Neural-network predictions (not simulated directly):

K(110)–β-gallia-type Al2O3(100) interface | ML-r2SCAN+rVV10 (remark: this method failed a lab check) | work of separation 0.23 J/m²
Ca2HfO4 (space group Pnma) | ML-evGW0 | predicted band gap 6.67 eV
SnGe7O16(010) surface (space group Pmmm) | ML-r2SCAN meta-GGA | surface energy 1.18 J/m²
tetragonal Ca2ZnN2(001)/tetragonal GeO2(110) | ML-r2SCAN+rVV10 (remark: this method failed a lab check) | work of separation 1.01 J/m²
Ba4P6O19 (space group P-1) | ML-HSE06 hybrid DFT | electronic permittivity 2.60
K(110)–Mo2N(001) interface | ML-r2SCAN+rVV10 (remark: this method failed a lab check) | work of separation 0.90 J/m²
Ba6SrNi2O9 (space group P-4m2) | ML-r2SCAN+U | mean electron effective mass 2.33 electron masses
a-S-Ga-Te-Si (18 at.% Ga, 12 at.% Te and 10 at.% Si, balance S) | ML-r2SCAN+D3 (remark: a learned potential made the glass) | predicted gap without tail states 1.54 eV